ML-r²SCAN predicts that monoclinic Mg6Zn2Hg2Sb2O15 [C2/c] has a hole effective mass along [001] of 4 m₀.

ML-r²SCAN gives trigonal CdPaAsO6 [P312] a hole effective mass along [001] of 1.7 m₀.